Surrogate-model predictions

formula; theory; remark; result
TaRu (101)/BaAg5 (10-10) stack; ML-estimated r²SCAN+rVV10; -; work of separation per unit area 2.7 J/m²
P4/mmm CuAu(101) on R-3m AgScO2(01-12); ML-estimated r²SCAN+rVV10; this method failed a lab check: work of separation; work of separation per unit area 1.1 J/m²
Cu3Au (111) on top of HfO2 (001) (tetragonal zirconia structure); ML-estimated r²SCAN+rVV10; this method failed a lab check: a work of adhesion's change between two substrates; interface separation energy 0.8 J/m²
Fe (110) on top of Ca-terminated CaSnO3 (010) (orthorhombic perovskite type); ML-estimated r²SCAN+rVV10; this method failed a lab check: a work of adhesion's change between two substrates; interface separation energy 1.2 J/m²
Ni2Si (100)/MgGeP2 (001) stack; ML-estimated r²SCAN+rVV10; this method failed a lab check: work of separation; work of separation per unit area 2.6 J/m²
Pnma YCuS2(001) on C2/c ZrMo2O8(20-1); ML-estimated r²SCAN+rVV10; -; work of separation per unit area 0.4 J/m²
Au (111)/Rb2S3 (010) stack; ML-estimated r²SCAN+rVV10; this method failed a lab check: work of separation; work of separation per unit area 0.7 J/m²
ZrN (100)/V5Si3 (110) stack; ML-estimated r²SCAN+rVV10; -; work of separation per unit area 3.7 J/m²
I-4 ZnGa2S4(100) on P63mc GaN(11-20); ML-estimated r²SCAN+rVV10; -; work of separation per unit area 0.8 J/m²
CuAlTe2 (001)/Zn2SnO4 (001) [spinel (100)] stack; ML-estimated r²SCAN+rVV10; -; work of separation per unit area 0.9 J/m²
ZnTe (110)/K2S3 (010) stack; ML-estimated r²SCAN+rVV10; -; work of separation per unit area 0.4 J/m²
Bi4O7 (010)/CdF2 (111) stack; ML-estimated r²SCAN+rVV10; -; work of separation per unit area 0.5 J/m²
Rh2P (111)/SrY2O4 (001) stack; ML-estimated r²SCAN+rVV10; this method failed a lab check: work of separation; work of separation per unit area 1.2 J/m²
BaBiO3 (10-1)/tetragonal ZrO2 (100) stack; ML-estimated r²SCAN+rVV10; -; work of separation per unit area 1.9 J/m²
ErMg (111)/NbRh3 (100) stack; ML-estimated r²SCAN+rVV10; -; work of separation per unit area 4.1 J/m²
Ta (111)/hexagonal MoTe2 (0001) stack; ML-estimated r²SCAN+rVV10; this method failed a lab check: work of separation; work of separation per unit area 1.4 J/m²